In place of calculations or measurements, all entries below give a machine-learned model's estimate of what the named method would yield. Some random noise has been added.

Property: binding energy Eb for neutral pair from neutral constituents (energy cost of separating the pair); system: Si at the As position paired with interstitial Pd in B3 AlAs; ML-predicted HSE06 value: 1.6 eV.
Note that the ML-predicted r2SCAN segregation energy (minimum dopant energy over interface sites minus its energy within the semiconductor) for EuSi<sub>2</sub> on Si(110) with an interstitial B atom at the interface (remark: an idealized interface) is -3.6 eV.
The ML-predicted r2SCAN number for the energy of segregation (dopant at the optimal interface site minus dopant in the semiconductor) of an extra Fe atom between lattice sites at the Pd (fcc)/SiGe(001) interface (remark: an idealized interface) is about -1.74 eV.
Turning to Bi on Ge's site next to Sc on Ge's site in zinc-blende SiGe (F-43m, an ordered alloy), the ML-predicted HSE06 association energy (positive = bound) for neutral defects amounts to 1.1 eV.
For the binding energy (positive if they attract) (between neutral defects) for an As_O-P_O pair in ceria (CeO2), the ML-predicted HSE06 value is about 1.6 eV.
Here the pairing energy (isolated neutral defects minus neutral pair, positive if bound) for the nearest-neighbour pair of substitutional Co on the Mo site and the Cl adatom in monolayer MoS<sub>2</sub> is given by ML-predicted HSE06 as 1.7 eV.
The ML-predicted HSE06 prediction for the binding energy for neutral pair from neutral constituents (positive means attraction) of a vanadium interstitial neighboring a platinum interstitial in wurtzite ZnO (P6₃mc, hexagonal) is about 2.09 eV.
The ML-predicted r2SCAN result for the film-substrate work of separation (including relaxation, with the impurity remaining on the surface where it is more stable) of the W(110)-on-MgO(110) interface carrying Ti at an areal density of 10.0 nm^-2 (remark: not checked against measurements) is 2.4 J m⁻².
For reference, the ML-predicted r2SCAN+rVV10 relaxed film-substrate work of separation for Sn(100) in contact with LiNbO<sub>3</sub>(11-20) across an interface containing S at 1/4 monolayer coverage (remark: this method failed a lab check: a work of adhesion's change between two substrates) is about 0.38 J m⁻².
Checked the ML-predicted HSE06 E_b for neutral pair from neutral constituents (positive = bound) for Se_C-Zr_i in zinc-blende SiC and got -0.54 eV.
The short answer is that the ML-predicted r2SCAN+rVV10 relaxed interfacial work of separation for a film of Nb(110) on polar orthorhombic hafnia-type ZrO<sub>2</sub>(100) with 6.5 atoms/nm² of N at the interface (remark: this method failed a lab check: a work of adhesion's change between two substrates) is about 2.32 J m⁻².
With exchange and correlation described by ML-predicted HSE06, the sequential binding energy (energy with which the preformed neutral cluster holds one further neutral interstitial) for the defect in α-Ge made by adding interstitial Ti to the vacancy-centred Zn3V cluster is 1.7 eV.
Evaluating the binding energy (positive if they attract) (between neutral defects) for V_O–N_i in cuprite cuprous oxide with ML-predicted HSE06 gives 3.2 eV.
At the ML-predicted r2SCAN level, the energy of segregation (dopant at the optimal interface site minus dopant in the semiconductor) for the S_Ge substitutional defect at the boundary between Ge(110) and a film of Mo<sub>3</sub>Si (remark: an idealized interface) is about -2.9 eV.
Note on a pair made of interstitial B and interstitial Fe in α-germanium: E_bind (neutral defects, > 0 is attractive) with ML-predicted HSE06 is 2.37 eV.
The ML-predicted HSE06 complex binding energy for neutral pair from neutral constituents (positive means attraction) for B on Si's site next to Br on Si's site in diamond cubic Si (Fd-3m) is 1.9 eV.
Note on a layer of Re(0001) on a substrate of MoC(10-10) with 7.3e14 Cl atoms per square centimetre sandwiched between them (remark: not checked against measurements): work of separation (relaxed, with the impurity staying on whichever surface gives the lower energy) with ML-predicted r2SCAN is about 0.0 J m⁻².
Result for interstitial Hf next to a Cu atom occupying a Mg lattice site in MgO, ML-predicted HSE06 level, pairing energy for neutral defects (energy cost of separating the pair): 8.85 eV.
